Surrogate-model predictions

According to ML-predicted r²SCAN+rVV10, P63/mmc Co(0001) on P21/m NbSe3(001) has a work of separation per unit area of 1.8 J/m^2.